## germanium titanium lutetium zirconium oxide glass (Ge₀.₅₃Ti₀.₂₄Lu₀.₁₅Zr₀.₀₈O₁.₉₂₅)
ML-r2SCAN with HSE06's shift results
remark: a learned potential made the glass; this method failed a lab check
predicted optical band gap (Tauc): 4.54 eV